Calculated results with some random noise added

## diamond cubic Si in Fd-3m, complex of a substitutional boron atom and a substitutional tellurium atom
approximate HSE06 hybrid DFT results
binding energy (positive if they attract) (B_Si(-1) + Te_Si(+2) → B_Si–Te_Si(+1)): 1.02 eV

## HfZrO4 in Pc, Ga on Hf's site next to Ga on Hf's site, an ordered alloy
approximate HSE06 hybrid DFT results
remark: the host may rearrange around Ga_Hf–Ga_Hf(0)
binding energy (positive if they attract) (Ga_Hf(0) + Ga_Hf(0) → Ga_Hf–Ga_Hf(0)): 1.57 eV

## o-HfO₂ in Pca2₁, complex of a carbon-for-oxygen substitution and a strontium-for-hafnium substitution
approximate HSE06 hybrid DFT results
binding energy (positive if they attract) (C_O(+1) + Sr_Hf(-2) → C_O–Sr_Hf(-1)): 1.32 eV